According to ML-r²SCAN+U, AgAlZnF6 (P-31c) has a bulk modulus of 53 GPa.
At the ML-r²SCAN level, PrCo2Ge2 (I4/mmm) shows a bulk modulus of 108 GPa.
At the ML-r²SCAN level, ScCa2AuN (P4/mmm) shows a bulk modulus of 76 GPa.
According to ML-r²SCAN+rVV10, MgVNi5As5 (Cmmm) has a bulk modulus of 126 GPa.